Estimated by a model fitted to DFT

When Cmcm Fe3Al2Si4(010) on Fm-3m HfO2(110) is calculated with surrogate r2SCAN+rVV10 (remark: this method failed a lab check: work of separation), the work of interfacial separation is 2.56 J/m².
We ran surrogate r2SCAN+rVV10 on SrO(100) (Fm-3m) covered by CaMoO4(001) (I4_1/a) and found that its work of interfacial separation is 0.71 J/m².
We ran surrogate r2SCAN+rVV10 on Cu(100) (Fm-3m) covered by PdSb2(110) (Pa-3) and found that its work of interfacial separation is 2.28 J/m².
We ran surrogate r2SCAN+rVV10 on Pm-3m TiIr3(110) on Pnma LaGaO3(001) (remark: this method failed a lab check: work of separation) and found that its work of interfacial separation is 2.56 J/m².
When In(101) on IrSi(011) (MnP structure) is calculated with surrogate r2SCAN+rVV10 (remark: this method has passed no lab check, and failed one on pairs that react), the work of separation (WoS) is 1.87 J/m².
When WB2(0001) (P6_3/mmc) covered by LuMg(100) (Pm-3m) is calculated with surrogate r2SCAN+rVV10, the work of interfacial separation is 4.32 J/m².
We ran surrogate r2SCAN+rVV10 on TiAl(101) on LiTaO3(11−20) (lithium niobate type) (remark: this method failed a lab check: a work of adhesion's change between two substrates) and found that its work of separation (WoS) is 2.08 J/m².
We ran surrogate r2SCAN+rVV10 on CaTiO3(010) (Pnma) covered by Na2S(111) (Fm-3m) and found that its work of interfacial separation is 0.96 J/m².
We ran surrogate r2SCAN+rVV10 on Im-3m Na(110) on Fd-3m Y2Ti2O7(110) (remark: this method failed a lab check: work of separation) and found that its work of interfacial separation is 0.85 J/m².
When Rh(111) on Ta-terminated Ta2N(0001) (ε-Fe2N type) is calculated with surrogate r2SCAN+rVV10 (remark: this method has passed no lab check, and failed one on pairs that react), the work of separation (WoS) is 6.33 J/m².
When Mo(110) on RuB2(110) (ruthenium diboride structure) is calculated with surrogate r2SCAN+rVV10 (remark: this method has passed no lab check, and failed one on pairs that react), the work of separation (WoS) is 5.01 J/m².
When P63/mmc Nb2AlC(0001) on P63/mcm Y5Ge3(0001) is calculated with surrogate r2SCAN+rVV10, the work of interfacial separation is 3.24 J/m².
When Fm-3m ZrO2(110) on R-3c IrF3(10-14) is calculated with surrogate r2SCAN+rVV10, the work of interfacial separation is 3.3 J/m².
We ran surrogate r2SCAN+rVV10 on BAsO4(100) (I-4) covered by CoPt(100) (P4/mmm) (remark: this method failed a lab check: work of separation) and found that its work of interfacial separation is 1.86 J/m².
When P-6m2 TaN(11-20) on Cmcm HfTe5(021) is calculated with surrogate r2SCAN+rVV10, the work of interfacial separation is 1.51 J/m².
When P-3m1 ThCu2P2(0001) on F-43m BeTe(111)A is calculated with surrogate r2SCAN+rVV10, the work of interfacial separation is 1 J/m².
When Cu3Au(110) (Pm-3m) covered by Pt(111) (Fm-3m) is calculated with surrogate r2SCAN+rVV10, the work of interfacial separation is 3.54 J/m².
When Nb2AlC(0001) (P6_3/mmc) covered by MoB2(10-14) (R-3m) is calculated with surrogate r2SCAN+rVV10, the work of interfacial separation is 5.1 J/m².
We ran surrogate r2SCAN+rVV10 on Al3Sc(111) on BiOCl(001) (matlockite type) (remark: this method failed a lab check: a work of adhesion's change between two substrates) and found that its work of separation (WoS) is 0.44 J/m².
We ran surrogate r2SCAN+rVV10 on Pm-3m ScPt3(110) on Pm-3m SrTl(100) and found that its work of interfacial separation is 3.12 J/m².
We ran surrogate r2SCAN+rVV10 on WC(10-10) (P-6m2) covered by Ta2C(10-10) (P-3m1) and found that its work of interfacial separation is 5.92 J/m².
When Fm-3m Rh(110) on C2/m CoGe(100) is calculated with surrogate r2SCAN+rVV10, the work of interfacial separation is 4.73 J/m².
When P-6m2 WN(10-12) on P63/mmc Co(0001) is calculated with surrogate r2SCAN+rVV10, the work of interfacial separation is 4.28 J/m².
When Ba(110) on ZrN(001) (rock salt structure) is calculated with surrogate r2SCAN+rVV10 (remark: this method has passed no lab check, and failed one on pairs that react), the work of separation (WoS) is 0.98 J/m².
When Ti2GaN(0001) (P6_3/mmc) covered by CuAl(10-1) (C2/m) is calculated with surrogate r2SCAN+rVV10, the work of interfacial separation is 3.93 J/m².
We ran surrogate r2SCAN+rVV10 on ZnCO3(10-14) (R-3c) covered by La(100) (Fm-3m) (remark: this method failed a lab check: work of separation) and found that its work of interfacial separation is 1.33 J/m².
We ran surrogate r2SCAN+rVV10 on Sb2S3(100) (Pnma) covered by LaPt2(110) (Fd-3m) (remark: this method failed a lab check: work of separation) and found that its work of interfacial separation is 1.72 J/m².
We ran surrogate r2SCAN+rVV10 on ThN(100) (Fm-3m) covered by TiAlN2(110) (P4/mmm) [rock salt (100)] and found that its work of interfacial separation is 1.32 J/m².
We ran surrogate r2SCAN+rVV10 on Pd(111) on CaTiO3(100) (orthorhombic perovskite structure) (remark: this method failed a lab check: a work of adhesion's change between two substrates) and found that its work of separation (WoS) is 1.08 J/m².
We ran surrogate r2SCAN+rVV10 on MgSe2(110) (Pa-3) covered by ZrS2(0001) (P-3m1) and found that its work of interfacial separation is 0.25 J/m².
When I-4 Zr3Te(100) on Cmcm AgCuS(010) is calculated with surrogate r2SCAN+rVV10 (remark: this method failed a lab check: work of separation), the work of interfacial separation is 2.44 J/m².
When BaTiO3(210) (P4mm) covered by Na2S(111) (Fm-3m) is calculated with surrogate r2SCAN+rVV10, the work of interfacial separation is 0.9 J/m².